# Values estimated by a neural network for possibly hypothetical materials (not calculations)

When RbTaO3 (rubidium tantalate) (space group Fd-3m) (temperature: 300) is calculated with ML-DFT (r2SCAN), the r2SCAN-BTE orientationally averaged lattice thermal conductivity at 300 K in the isotopically pure limit is 3.11 W/mK.
When a neutral Ho vacancy in HoCd2Si2 (space group R-3m) (μ_Ho at the Ho-rich limit) is calculated with ML-DFT (r2SCAN), the formation energy E_f is 3.83 eV.